Crystal, Symmetry, Case, Method, Remark, Result
CsRbGa2H8(10-11) surface, "R-3m, #166", from the bulk band edges, ML-HSE06, -, valence band maximum below the vacuum level 6.8 eV
amorphous Si67Co33 at 2.782 g/cm³, -, -, ML-r2SCAN, a learned potential made the glass, zero-frequency dielectric constant 19